A fitted model's guesses for real and hypothetical materials (not calculations)

When amorphous Ga69Si19Zn12 oxide is calculated with ML-r²SCAN+rVV10 (remark: a learned potential made the glass), the formation energy is -2.2 eV/atom.

When interstitial H in Cu2ZrO3 (Cm) is calculated with ML-r²SCAN with HSE06 band edges (remark: further charges may be stable), the transition level above valence band (+1/0) is 1.4 eV.

When LiCaSb (Pnma) is calculated with ML-r²SCAN, the static dielectric constant is 17.

We ran ML-HSEsol on Sc₁₇InTe₉S₁₈ (Imm2) and found that its estimated band gap is 1.4 eV.

We ran ML-HSE on B₁₆H₁₄N₂S₃ (P-1) and found that its estimated band gap is 4.0 eV.

We ran ML-r²SCAN on Ti4MoBi (C2/m) and found that its estimated band gap is 0.0 eV.

When NaSn4Bi12Pd3 (Imm2) is calculated with ML-r²SCAN, the bulk modulus is 49 GPa.

When the Pd₂Cu₁₀AlAu₁₁ (001) surface (P4mm) is calculated with ML-r²SCAN, the surface energy is 1.0 J/m2.